Within ML-r2SCAN+U, Li5Fe2AlO8 (C2/c) is found to have a bulk modulus of 124 GPa.
Within ML-HSE06 hybrid DFT, LaSbO2Te (I4mm) is found to have an estimated band gap of 0.89 eV.
Within ML-r2SCAN meta-GGA, YNi2Al2 intermetallic (P4/nmm, No. 129) is found to have an estimated band gap of 0.00 eV.
Mn3GePdO7 (121) (Pnma, No. 62) was studied in ML-r2SCAN+U, where its surface energy equals 1.09 J/m².
Within ML-r2SCAN meta-GGA, Au and Mn on each other's sites in Sc5Mn4Au (P4/mmm) (charge: 0) is found to have an energy to exchange two nearby atoms of -0.02 eV.
the cesium copper phosphide CsCuP3 (R-3m, No. 166) was studied in ML-r2SCAN+U, where its energy of formation equals -0.35 eV per atom.
Within ML-r2SCAN+rVV10, CsCaAt3 (Pnma) (remark: without LO-TO splitting) is found to have a top optical phonon of 187 cm⁻¹.
Rb2LaBiTe4 (R-3m) was studied in ML-r2SCAN+rVV10, where its estimated band gap equals 1.89 eV.
the uranium titanium copper fluoride U6Ti9Cu15F5 (P3, No. 143) was studied in ML-r2SCAN meta-GGA, where its mean linear thermal expansion at 300 K equals 11.5 ppm/K.
monolayer SnS on HfN(100) was studied in ML-r2SCAN+rVV10 with HSE06 band edges (remark: this method failed a lab check), where its electron barrier equals 0.52 eV.
Within ML-HSE06 with spin-orbit coupling where it matters, over all directions, the calcium indium fluoride CaInF5 (C2/c, No. 15) (carriers: electrons) is found to have a mean electron mass of 0.64 electron masses.
a-Ge20S5Se53Si22 was studied in an ML model of a learned potential, where its density equals 3.60 g/cm³.